Estimates for ideal, clean interfaces

According to surrogate r2SCAN+rVV10, Ag(001) on Co-ended CoSi(111) (FeSi structure) (remark: this method has passed no lab check, and failed one on pairs that react) has an ideal work of separation (W_sep) of 2.16 J m⁻².
At the surrogate r2SCAN+rVV10 level, rhombohedral Y6WO12(10-11) with a cubic TmAu(111) overlayer (remark: this method failed a lab check: work of separation) shows a separation work of 2.42 J m⁻².
At the surrogate r2SCAN+rVV10 level, rhombohedral RbSmSe2(0001) with a cubic TaC(100) overlayer (remark: this method failed a lab check: work of separation) shows a separation work of 0.26 J m⁻².
According to surrogate r2SCAN+rVV10, orthorhombic GeSe(100) with an orthorhombic Co2Si(100) overlayer (remark: this method failed a lab check: work of separation) has a separation work of 2.56 J m⁻².
At the surrogate r2SCAN+rVV10 level, cubic BaS(100) with a wurtz-stannite Cu2MgSiS4(010) overlayer shows a separation work of 0.49 J m⁻².
At the surrogate r2SCAN+rVV10 level, trigonal HfS2(0001) with a cubic YSb(100) overlayer (remark: this method failed a lab check: work of separation) shows a separation work of 0.43 J m⁻².
According to surrogate r2SCAN+rVV10, tetragonal W5Si3(110) with a cubic NiAl(110) overlayer has a separation work of 3.7 J m⁻².
At the surrogate r2SCAN+rVV10 level, Fm-3m CeO2(110) on Pnma NdScO3(100) shows a separation work of 1.91 J m⁻².
According to surrogate r2SCAN+rVV10, olivine-type BeAl2O4(101) with an orthorhombic Ge2ON2(100) overlayer has a separation work of 2.92 J m⁻².
According to surrogate r2SCAN+rVV10, cubic Fe(110) with a cubic LuRh2(100) overlayer has a separation work of 3.87 J m⁻².
According to surrogate r2SCAN+rVV10, orthorhombic YFeO3(001) with a CsCl-type PrCd(110) overlayer (remark: this method failed a lab check: work of separation) has a separation work of 2.5 J m⁻².
According to surrogate r2SCAN+rVV10, cubic NbO(110) with a pyrite-type CuS2(100) overlayer has a separation work of 2.28 J m⁻².
At the surrogate r2SCAN+rVV10 level, hexagonal WSe2(0001) with an orthorhombic SrSn(010) overlayer (remark: this method failed a lab check: work of separation) shows a separation work of 0.66 J m⁻².
At the surrogate r2SCAN+rVV10 level, hexagonal ZnO(10-10) with a cubic SrMnO3(111) overlayer shows a separation work of 1.57 J m⁻².
According to surrogate r2SCAN+rVV10, the V(110)/RuO2(100) interface (remark: this method has passed no lab check, and failed one on pairs that react) has an ideal work of separation (W_sep) of 5.92 J m⁻².
According to surrogate r2SCAN+rVV10, hexagonal Mg(0001) with a tetragonal NbAs(001) overlayer has a separation work of 2.47 J m⁻².
At the surrogate r2SCAN+rVV10 level, the Li(110)/ZrSi(111) interface (remark: this method has passed no lab check, and failed one on pairs that react) shows an ideal work of separation (W_sep) of 1.89 J m⁻².
According to surrogate r2SCAN+rVV10, Fm-3m ScN(100) on P4/nmm CaHBr(001) has a separation work of 0.3 J m⁻².
At the surrogate r2SCAN+rVV10 level, perovskite Ti3AlC(100) with an orthorhombic LaRh(010) overlayer shows a separation work of 2.81 J m⁻².
According to surrogate r2SCAN+rVV10, tetragonal TiAl(101) with a fcc Al(100) overlayer has a separation work of 3.03 J m⁻².
According to surrogate r2SCAN+rVV10, rhombohedral LaCuO3(01-12) with an orthorhombic ZrSi(010) overlayer has a separation work of 5.28 J m⁻².
According to surrogate r2SCAN+rVV10, rhombohedral AlF3(11-20) with a cubic TmAu(110) overlayer (remark: this method failed a lab check: work of separation) has a separation work of 1.32 J m⁻².
At the surrogate r2SCAN+rVV10 level, tetragonal BaS3(001) with a cubic YZn(100) overlayer (remark: this method failed a lab check: work of separation) shows a separation work of 3.88 J m⁻².
At the surrogate r2SCAN+rVV10 level, the Sr(001)/LiAlO2(100) interface (remark: this method failed a lab check: a work of adhesion's change between two substrates) shows an ideal work of separation (W_sep) of 0.36 J m⁻².
According to surrogate r2SCAN+rVV10, cubic RbHgF3(110) with a fcc Au(110) overlayer (remark: this method failed a lab check: work of separation) has a separation work of 0.99 J m⁻².
According to surrogate r2SCAN+rVV10, I4/mcm CoSn2(110) on Fm-3m NaI(100) (remark: this method failed a lab check: work of separation) has a separation work of 0.31 J m⁻².
At the surrogate r2SCAN+rVV10 level, monoclinic ScTaO4(110) with a tetragonal PrOCl(001) overlayer shows a separation work of 0.39 J m⁻².
According to surrogate r2SCAN+rVV10, fcc Ag(111) with a hexagonal YCu5(10-10) overlayer has a separation work of 2.39 J m⁻².
At the surrogate r2SCAN+rVV10 level, TiO2(112) (I41/amd) with an orthorhombic NiGe(001) overlayer (remark: this method failed a lab check: work of separation) shows a separation work of 0.72 J m⁻².
According to surrogate r2SCAN+rVV10, CaFe2O4-type SrY2O4(100) with a cubic YPo(100) overlayer (remark: this method failed a lab check: work of separation) has a separation work of 0.66 J m⁻².
According to surrogate r2SCAN+rVV10, tetragonal WSi2(001) with a cubic TiW(111) [bcc (111)] overlayer has a separation work of 4.72 J m⁻².
At the surrogate r2SCAN+rVV10 level, hexagonal LaGa2(10-12) with a bcc Li(111) overlayer shows a separation work of 1.82 J m⁻².